# Output of a DFT surrogate for materials that may not exist (not calculations)

ML-r²SCAN run on Ba6PdRu2O12Cl2 (space group P-3m1, No. 164) finished: gravimetric heat capacity at constant volume (298 K) = 0.34 J/g·K
ML-r²SCAN+rVV10 run on Cs2CuNbS4 (space group C2, No. 5) finished: gravimetric heat capacity at constant volume (298 K) = 0.33 J/g·K
ML-r²SCAN run on Zn2La2O5 (space group R3m, No. 160) finished: gravimetric heat capacity at constant volume (298 K) = 0.39 J/g·K
ML-r²SCAN run on CoAl2Se4 (space group I-4, No. 82) finished: gravimetric heat capacity at constant volume (298 K) = 0.37 J/g·K
ML-r²SCAN+U run on La2MnAlO6 (space group P21/c, No. 14) finished: gravimetric heat capacity at constant volume (298 K) = 0.43 J/g·K
ML-r²SCAN run on Ca2HfSnO6 (space group P21/c, No. 14) finished: gravimetric heat capacity at constant volume (298 K) = 0.42 J/g·K
ML-r²SCAN run on carobbiite (KF) finished: gravimetric heat capacity at constant volume (298 K) = 0.82 J/g·K
ML-r²SCAN+rVV10 run on Cs2AgYI6 (space group Fm-3m) finished: gravimetric heat capacity at constant volume (298 K) = 0.20 J/g·K
ML-r²SCAN run on Cu8PdPt16Au7 (space group P42/mnm, No. 136) finished: gravimetric heat capacity at constant volume (298 K) = 0.15 J/g·K
ML-r²SCAN run on LaSbO4 (space group Cmmm, No. 65) finished: gravimetric heat capacity at constant volume (298 K) = 0.36 J/g·K
ML-r²SCAN run on Sc2InGa5O12 (space group P-1) finished: gravimetric heat capacity at constant volume (298 K) = 0.50 J/g·K
ML-r²SCAN run on NaAlS2 (space group Pna21, No. 33) finished: gravimetric heat capacity at constant volume (298 K) = 0.76 J/g·K
ML-r²SCAN run on Cd2OSe (space group Cmc21, No. 36) finished: gravimetric heat capacity at constant volume (298 K) = 0.29 J/g·K
ML-r²SCAN+U run on Zr2Ti3Mn10Te8O12 (space group R-3, No. 148) finished: gravimetric heat capacity at constant volume (298 K) = 0.37 J/g·K
ML-r²SCAN run on Sr2Hg4BiF15 (space group I4, No. 79) finished: gravimetric heat capacity at constant volume (298 K) = 0.34 J/g·K
ML-r²SCAN run on Cs2SnPoSe2 (space group C2/m, No. 12) finished: gravimetric heat capacity at constant volume (298 K) = 0.20 J/g·K